Machine-learning estimates, not calculations

monoclinic HfO2 [P21/c], Nb_Hf-Ni_i pair | surrogate HSE06 | binding energy of the pair in charge state -2 0.34 eV
corundum (Al2O3), Ca_Al-Zn_Al pair | ML-estimated HSE06 | binding energy (positive if they attract) (Ca_Al(+1) + Zn_Al(+1) → Ca_Al–Zn_Al(+2)) 0.32 eV
zinc-blende GaAs [F-43m], Al on Ga's site next to interstitial O | ML-estimated HSE06 | E_B (neutral) 0.31 eV
zinc-blende GaSb, interstitial Fe next to interstitial H | ML-predicted HSE06 (remark: shallow levels aren't counted) | thermodynamic charge transition level (+1/0) from the valence band 0.29 eV
Ge [Fd-3m], P on the Ge site paired with a Ge vacancy [0], diamond-cubic | ML-predicted r2SCAN | migration barrier 1.34 eV
rutile SnO2, N on the O sublattice adjacent to C at a site normally held by O | ML-estimated HSE06 | binding energy (positive if they attract) (between neutral defects) 2.71 eV
2H-MoS2 [P63/mmc], substitutional K on the Mo sublattice next to a H atom at an interstitial site | ML-estimated HSE06 | energy released by the reaction K_Mo(-2) + H_i(+1) → K_Mo–H_i(-1) 1.66 eV
diamond, single Cr interstitial in the first coordination shell of S substituting for C | surrogate HSE06 (remark: shallow levels aren't counted) | thermodynamic +1/0 level above the valence band 3.18 eV
β-Ga2O3, 0 state of Cr interstitial | estimated r2SCAN | energy barrier for diffusion (excluding formation) 0.39 eV
4H-SiC, 1NN complex of Cl occupying one C site with Cu at a site normally held by C | surrogate HSE06 (remark: shallow levels aren't counted) | (0/-1) level measured from the valence band maximum 2.73 eV
tetragonal ZrSiO4 [I4_1/amd], pair made of fluorine at the oxygen position and a vanadium interstitial defect | estimated HSE06 hybrid DFT | association energy for F_O^+ + vanadium_i^3+ -> (F_O–vanadium_i)^4+ (isolated defects minus complex) -1.02 eV
wurtzite gallium(III) nitride, Nb replacing Ga paired with interstitial vanadium | ML-predicted DFT-HSE06 (remark: shallow levels aren't counted) | transition level ε(+/0) measured from the VBM 2.8 eV